- orthorhombic HfNi$_2$Pd intermetallic (Cmcm), (110) surface plane: ML-r2SCAN meta-GGA γ$_{surf}$ 2.2 J/m²